Every entry in this file is a machine-learned estimate of what the listed functional would return, not a calculated or measured result. Some random noise has been added.

The surrogate HSE06 binding energy (positive if they attract) (between neutral defects) for Cu_{i}–As_{Ce} in fluorite CeO2 is about 2.5 eV.
Within the surrogate r2SCAN+rVV10 approximation, the relaxed separation work (lower of the values for leaving the impurity on the film or on the substrate) for a film of Sr(111) on CuAl2-structured W2B(101) with O impurities at 1.1e15 cm⁻² at the interface (remark: this method has passed no lab check, and failed one on pairs that react) takes the value about 1.9 J m⁻².
We consider the (Ruᵢ + Mnᵢ) complex in Si-I, for which the surrogate HSE06 binding energy for neutral pair from neutral constituents (> 0 is attractive) is 1.2 eV.
In the case of an overlayer of In(101) on Hf-terminated aluminium diboride-structured HfB2(0001) with 7.8e14 Mn atoms per square centimetre at the buried interface (remark: not checked against measurements), the relaxed work of separation (cost per unit area of detaching the film, with the impurity on the more favourable face) from surrogate r²SCAN is 2.7 J m⁻².
[surrogate HSE06] The binding energy of the complex for neutral pair from neutral constituents (energy cost of separating the pair) for the Ca–Cu complex (Ca$_\text{Ge}$–Cu$_\text{Ge}$) in Ge is about 1.84 eV.
The total cluster binding energy for the Al3SbV complex in Ge (remark: all defects neutral), according to surrogate HSE06, is 3.3 eV.
At the surrogate HSE06 level, the Eb (positive if bound) for neutral pair from neutral constituents for N on Ge's site next to interstitial Li in diamond-cubic Ge (Fd-3m) is 0.8 eV.
Property: binding energy (positive if they attract) (between neutral defects); system: a hafnium–silicon defect pair (Hf_i–Si_F) in cubic calcium difluoride (Fm-3m); surrogate HSE06 value: 2.97 eV.
The interfacial work of separation that surrogate r2SCAN+rVV10 assigns to Ag(001)/anti-rutile-structured Ti2N(101) with 0.45 ML of Mn between film and substrate (remark: this method has passed no lab check, and failed one on pairs that react) is 2.8 J m⁻².
The complex binding energy (neutral defects, positive = bound) that surrogate HSE06 assigns to a pair made of a silver-on-silicon substitution and interstitial palladium in zinc-blende SiGe (compositionally ordered alloy) is 1.59 eV.
Applied to a molybdenum dopant on a lanthanum site adjacent to a tantalum interstitial in rhombohedral LAO, surrogate HSE06 gives the pair binding energy (neutral pair from neutral constituents, > 0 is attractive) as 6.4 eV.
